Values estimated by a neural network for known or invented materials (not calculations)

Mg9Ta7N24 (space group R-3), (21-34) surface by ML-r2SCAN meta-GGA -> surface energy per unit area 1.2 J/m2
Ca6O5Cl (space group R-3m), (10-11) surface by ML-r2SCAN meta-GGA -> surface energy per unit area 0.7 J/m2
Ru2TaWO8 (space group Imm2), (010) surface by ML-GGA-PBEsol -> surface energy per unit area 1.1 J/m2
ScNb5Si4 (space group Amm2), (001) surface by ML-r2SCAN meta-GGA -> surface energy per unit area 2.3 J/m2
RhAuSn2(01-11) slab (space group P-3m1) by ML-r²SCAN+rVV10 -> surface energy per unit area 1.2 J/m2
lutetium sesquiselenide(001) slab (space group C2/m) by ML-r²SCAN+rVV10 -> surface energy per unit area 0.6 J/m2
Y3AsS3(01-12) slab (space group R3c) by ML-r2SCAN meta-GGA -> surface energy per unit area 0.8 J/m2
CdGaSbTe(11-26) slab (space group R3m) by ML-r2SCAN meta-GGA -> surface energy per unit area 0.5 J/m2